Machine-learning estimates, not calculations

| Formula | Functional | Remark | Interfacial work of separation [J/m2] |
|---|---|---|---|
| Fm-3m Rh(100) on Fm-3m InTe(111) | ML-predicted r²SCAN+rVV10 | - | 2.7 |
| rhombohedral PdCoO2(01-15) with a tetragonal TiAl(101) overlayer | ML-predicted r²SCAN+rVV10 | - | 4.1 |
| cubic Cu(111) with a tetragonal TiSb2(112) overlayer | ML-predicted r²SCAN+rVV10 | - | 2.1 |
| hexagonal Li3N(11-20) with a hexagonal Re(0001) overlayer | ML-predicted r²SCAN+rVV10 | this method failed a lab check: work of separation | 2.8 |
| trigonal TiS2(0001) with a cubic TmAu(110) overlayer | ML-predicted r²SCAN+rVV10 | this method failed a lab check: work of separation | 2 |
| orthorhombic AlInN2(100) [wurtzite (11-20)] with an orthorhombic CaZrO3(010) overlayer | ML-predicted r²SCAN+rVV10 | - | 2.9 |
| OsO2(110) covered by Os(0001) | ML-predicted r²SCAN+rVV10 | this method has passed no lab check, and failed one on pairs that react | 2.6 |
| hexagonal Ti3SiC2(0001) with a cubic NbRh3(100) overlayer | ML-predicted r²SCAN+rVV10 | - | 5.9 |
| tetragonal FePd(101) with an orthorhombic Zr3AlN(021) overlayer | ML-predicted r²SCAN+rVV10 | - | 3.8 |
| orthorhombic MgNb2O6(100) with a cubic ScPd3(111) overlayer | ML-predicted r²SCAN+rVV10 | this method failed a lab check: work of separation | 1.6 |
| monoclinic As2Te3(001) with a hexagonal NbGe2(10-11) overlayer | ML-predicted r²SCAN+rVV10 | this method failed a lab check: work of separation | 1.2 |
| Immm Nb3B4(001) on Pm-3m Ti3AlC(110) | ML-predicted r²SCAN+rVV10 | - | 4.5 |